We used a machine-learned model to estimate what the named method would give for every value below; these are not calculations or measurements. Some random noise has been added.

For a defect pair in wurtzite AlN with the V_Al defect next to the Cl_N substitutional defect, the binding energy (drop in energy from two distant neutral defects to one neutral pair) at the ML-estimated HSE06 level of theory is 7.6 eV.
For the relaxed work of separation for Cu(001) in contact with ZrO2-ended BaZrO3(001) (cubic perovskite structure) across an interface containing Cl at 4.5 atoms per nm² (remark: not checked against measurements), the ML-estimated r2SCAN value is about 0.2 J/m2.
Property: defect binding energy (pair and separate parts all uncharged, positive means bound); system: one H atom in place of a host Si atom as a nearest neighbour of a single Ni interstitial in silicon; ML-estimated HSE06 value: about 2.85 eV.
This section concerns Fe at an interstitial site at an interface site in the Ti/Ge(001) stack (remark: an idealized interface), whose interfacial segregation energy in ML-estimated r2SCAN is -3.7 eV.
Q: What is the ML-estimated r2SCAN segregation energy (energy change on moving the dopant from inside the semiconductor to its most stable interface site) for the O interstitial at the plane of contact between Pd and Si(110) (remark: an idealized interface)? A: -0.5 eV.
This section concerns the Mn interstitial sitting between the VSi2 film and the Ge(111) surface (remark: an idealized interface), whose segregation energy (minimum dopant energy over interface sites minus its energy within the semiconductor) in ML-estimated r2SCAN is about -3.8 eV.
In the case of an extra N atom between lattice sites at the junction of Ru2Si and Ge(111) (remark: an idealized interface), the interfacial segregation energy from ML-estimated r2SCAN is -2.41 eV.
Result for Li on a host lattice site in the first coordination shell of Pt at a site normally held by Si in silicon (remark: all defects neutral), ML-estimated HSE06 level, defect-pair binding energy: about 1.07 eV.
Property: interfacial work of separation; system: Os(0001) deposited over N at a dose of 1.1e15 cm^-2 on TiSi2(010) (C54 structure) (remark: this method has passed no lab check, and failed one on pairs that react); ML-estimated r2SCAN+rVV10 value: 2.16 J/m2.
We consider rutile-type RuO2(110) covered first with S at 3.8 atoms per nm² and then with Ni(111) (remark: not checked against measurements), for which the ML-estimated r2SCAN work of separation after relaxation is about 1.0 J/m2.
